Estimated by a model fitted to DFT

Q: What does ML-estimated r²SCAN+rVV10 give for cubic Al (100) grown on monoclinic NdB3O6 (10-1) (remark: this method failed a lab check: work of separation)?
A: The ideal work of separation (W_sep) is 0.49 J/m^2.

Task: estimate the ML-estimated r²SCAN+rVV10 result for the Ag (111)/wurtzite-type GaN (10−10) interface (remark: this method failed its lab check).
Answer: separation work 1.4 J/m^2